Estimated by a model fitted to DFT

1. NbGa$_3$(001) covered by ScSb(100): estimated r²SCAN+rVV10 interfacial work of separation 1.73 J/m^2
2. YSi(010) covered by Ni$_5$Ge$_3$(100): estimated r²SCAN+rVV10 interfacial work of separation 3.16 J/m^2
3. HfN(100) covered by Ta$_3$B$_2$(111): estimated r²SCAN+rVV10 interfacial work of separation 2.9 J/m^2
4. Cr$_3$Si(110) covered by NbB$_2$(10$\bar{1}$1): estimated r²SCAN+rVV10 interfacial work of separation 4.86 J/m^2